Cd3 Ge2 O15 Si1 Sn3 in No. 15 | ML-r2SCAN | density 6.25 g/cm³
BaW3O10 in P212121 | ML-r2SCAN | electron polaron binding 286 meV
In1 Li1 Si1 in No. 216 | ML-r2SCAN | elastic constant (C12) 30 GPa
Ba2 Cu1 O6 Te1 in No. 87 | ML-r2SCAN | widest phonon gap 59 cm-1